Estimates, from a fitted model

Columns: ML-estimated Hill shear modulus [GPa]; ML-estimated enthalpy of formation from the elements [eV atom⁻¹]
MgS2 [P63/mmc, #194] = 38 -1.2
Y2Si(VS4)2(V2S7) = 19 -1.2
In3N8 = 31 0.45
VCu2Al = 58 -0.11
BiInTeO6 = 55 -1.4
AlCu4Mg = 45 -0.19
Fe2.925Ca0.081Mg0.0683Cu0.0007Al1.9Si3O12 = 90 -2.8
Cu11P3 = 45 -0.09